Surrogate-model predictions

Task: estimate the estimated r²SCAN+rVV10 result for a film of WTe2(001) on ZnV2O6(001) (remark: this method failed a lab check: work of separation).
Answer: work of separation 0.2 J/m^2

Q: What does estimated r²SCAN+rVV10 give for Sn(100) on MgGa2O4(001) (spinel structure) (remark: this method failed a lab check: a work of adhesion's change between two substrates)?
A: The work of separation is 0.4 J/m^2.